monoclinic Al1 Ca2 Co1 Cr2 O8 (P2₁/c) was studied in ML-r2SCAN shifted to the HSE06 gap, where its birefringence Δn at long wavelengths equals 0.061.